Surrogate-model predictions for real and hypothetical materials (not simulated directly)

Y3IrAg2 (C2/m) by ML-DFT-r2SCAN → 633 nm reflectance 52 %
Zr2GaNiAgPt2 (P212121) by ML-DFT-r2SCAN → 633 nm reflectance 53 %
HfN2P6 (P6/mmm) by ML-DFT-r2SCAN → 633 nm reflectance 37 %
Mo8CO3F3 (R-3m) by ML-DFT-r2SCAN → 633 nm reflectance 46 %
La2Mg3Pt2Zn (Cm) by ML-DFT-r2SCAN → 633 nm reflectance 57 %
Y4Zr3Au (Pmm2) by ML-DFT-r2SCAN → 633 nm reflectance 57 %
WNi2P2 (C2/m) by ML-DFT-r2SCAN → 633 nm reflectance 51 %
TbTa3O2 (P6/mmm) by ML-DFT-r2SCAN → 633 nm reflectance 52 %
HfTi3Pt12 (P4/mmm) by ML-DFT-r2SCAN → 633 nm reflectance 60 %
LaNa2RuO8 (Cmmm) by ML-DFT-r2SCAN → 633 nm reflectance 35 %
Si4N3 (I4/mmm) by ML-DFT-r2SCAN → 633 nm reflectance 36 %
Sc4RuZn3 (P4/mmm) by ML-DFT-r2SCAN → 633 nm reflectance 49 %
Ti6IrGa5 (Immm) by ML-DFT-r2SCAN → 633 nm reflectance 54 %
La3Pd2Cu2Si4 (Immm) by ML-DFT-r2SCAN → 633 nm reflectance 43 %
Ta10Nb2AgSeS7 (Pm) by ML-r2SCAN+rVV10 → 633 nm reflectance 52 %
MnCoGe2 (P63/mmc) by ML-DFT-r2SCAN → 633 nm reflectance 51 %